Values estimated by a neural network for possibly hypothetical materials (not first-principles results)

## F₃OPa [P2₁2₁2₁, No. 19]
ML-r2SCAN+rVV10 and r2SCAN results
largest longitudinal e: 0.29 C/m²

## CdK₂SSiTe₃ [Cm, No. 8]
ML-r2SCAN+rVV10 and r2SCAN results
largest longitudinal e: 0.29 C/m²

## AsCdGeP [Cc, No. 9]
ML-r²SCAN results
largest longitudinal e: 0.09 C/m²

## SrSiAsP [Cc]
ML-r²SCAN results
largest longitudinal e: 0.72 C/m²

## Ti-Pd-Sn compound TiPdSn [F4̄3m, No. 216]
ML-r²SCAN results
largest longitudinal e: 0.29 C/m²

## barium tin oxide (Ba₉SnO₁₀) [P2₁, No. 4]
ML-r²SCAN results
largest longitudinal e: 0.70 C/m²

## La₃N₃O₂Si [Fmm2, No. 42]
ML-r²SCAN results
largest longitudinal e: 2.06 C/m²

## C₃H₁₀Fe₂N₂Se₂ [Cmc2₁, No. 36]
ML-r2SCAN+rVV10 and HSE06 results
largest longitudinal e: 0.21 C/m²

## AgGaSSe [Cc, No. 9]
ML-r²SCAN results
largest longitudinal e: 0.29 C/m²

## magnesium cadmium sulfide (MgCdS₂) [Pm, No. 6]
ML-r2SCAN+rVV10 and r2SCAN results
largest longitudinal e: 0.41 C/m²

## As₂Mo₃S₁₃Ta₂ [R3c, No. 161]
ML-r²SCAN results
largest longitudinal e: 0.23 C/m²

## cesium mercury selenide (Cs₆HgSe₄) [P6₃mc, No. 186]
ML-r2SCAN+rVV10 and r2SCAN results
largest longitudinal e: 0.30 C/m²

## MgZn2O3 [Cc]
ML-r²SCAN results
largest longitudinal e: 0.92 C/m²

## AsBa₂O₇P [Cm, No. 8]
ML-r²SCAN results
largest longitudinal e: 0.30 C/m²

## Ag2ZrF6 [P-62m]
ML-r²SCAN results
largest longitudinal e: 0.31 C/m²

## GeO₆SbSc [P4₂nm, No. 102]
ML-r²SCAN results
largest longitudinal e: 0.26 C/m²